Properties predicted by machine learning (not first-principles results):

[an ML model of a dielectric-dependent hybrid + SOC] NaTa0.5Nb0.5O3/La0.5Bi0.5Al0.25Sc0.75O3 on SrTiO3(001) (remark: this method failed a lab check): VBM of the first layer relative to the second layer = -1.0 eV
[an ML model of a dielectric-dependent hybrid + SOC] Ba0.5Pb0.5SnO3/LaInO3 on SrZrO3(001) (remark: this method failed a lab check): VBM of the first layer relative to the second layer = -0.1 eV
[an ML model of a dielectric-dependent hybrid + SOC] LaScO3/SrHfO3 on PbHfO3(001) (remark: this method failed a lab check): VBM of the first layer relative to the second layer = 0.5 eV
[an ML model of a dielectric-dependent hybrid + SOC] Sr0.5Pb0.5Ti0.25Ge0.75O3/sodium antimonate interface on NaSbO3(001) (remark: this method failed a lab check): VBM of the first layer relative to the second layer = 1.9 eV
[an ML model of a dielectric-dependent hybrid + SOC] Sr0.5Ca0.5TiO3/potassium tantalate interface on PrScO3(001) (remark: this method failed a lab check): VBM of the first layer relative to the second layer = 0.3 eV
[an ML model of a dielectric-dependent hybrid + SOC] β-Al1.5Ga0.5O3/β-Al0.75Ga1.25O3 interface on β-Ga2O3(001) (remark: this method failed a lab check): VBM of the first layer relative to the second layer = -0.2 eV
[an ML model of a dielectric-dependent hybrid + SOC] strontium zirconate/BiAlO3 interface on K0.5Ag0.5TaO3(001) (remark: this method failed a lab check): VBM of the first layer relative to the second layer = -1.0 eV
[an ML model of a dielectric-dependent hybrid + SOC] barium titanate/BaSn0.5Ti0.5O3 interface on SrZrO3(001) (remark: this method failed a lab check): VBM of the first layer relative to the second layer = 0.5 eV